# Approximate values from a learned model for known or invented materials (not first-principles results)

Within ML-r²SCAN+U, a (001)-oriented SrMn(SbO4)F2 surface (#14) is found to have a valence band maximum below the vacuum level of 5.9 eV.
The (010) surface plane of calcium lanthanum zinc phosphide Ca3LaZn3P5 (#1) was studied in ML-DFT (r2SCAN), where its valence band maximum below the vacuum level equals 3.9 eV.
The (10-1) surface plane of calcium gallium arsenide Ca3Ga2As4 (#15) was studied in ML-DFT (r2SCAN), where its valence band maximum below the vacuum level equals 4.1 eV.
a (101)-oriented Ga4SnSb2Te surface (#121) was studied in ML-DFT (r2SCAN), where its valence band maximum below the vacuum level equals 4.8 eV.
The (100) surface of HCdAsO4 (Cmcm) was studied in ML-r²SCAN+U+rVV10, where its valence band maximum below the vacuum level equals 7.7 eV.
Within ML-r²SCAN+rVV10, the (010) surface of SiNF (Pca21) is found to have a valence band maximum below the vacuum level of 8.8 eV.
Within ML-r²SCAN+rVV10, the (0001) surface of InGaSe2 (P-3m1) is found to have a valence band maximum below the vacuum level of 5.7 eV.
Within ML-DFT (r2SCAN), a (11-23)-oriented Cd3In2BAs3S3 surface (#160) is found to have a valence band maximum below the vacuum level of 5.3 eV.
The (11-20) surface plane of thulium tungsten oxide Tm6WO12 (#148) was studied in ML-r²SCAN+rVV10 (remark: 4f levels left out), where its valence band maximum below the vacuum level equals 4.8 eV.
Within ML-DFT (r2SCAN), the (0001) surface of Ca3Y6Zn2Hg8S22 (R-3m) is found to have a valence band maximum below the vacuum level of 6.2 eV.
Within ML-DFT (r2SCAN), the (001) surface of Y2O2Se (I4/mmm) is found to have a valence band maximum below the vacuum level of 6.5 eV.
Within ML-DFT (r2SCAN), the (111) surface of Tl2Pt3Se4 (Cmcm) is found to have a valence band maximum below the vacuum level of 4.8 eV.
a (001)-oriented LiCa2IBr2ClF surface (#1) was studied in ML-r²SCAN+rVV10, where its valence band maximum below the vacuum level equals 7.3 eV.
Within ML-DFT (PBEsol), a (1-10)-oriented Zr3O3N2 surface (#2) is found to have a valence band maximum below the vacuum level of 5.4 eV.
a (110)-oriented Ca4Al6O12Te surface (#217) was studied in ML-DFT (r2SCAN), where its valence band maximum below the vacuum level equals 4.3 eV.
a (101)-oriented strontium orthogermanate surface (#139) was studied in ML-DFT (r2SCAN), where its valence band maximum below the vacuum level equals 4.5 eV.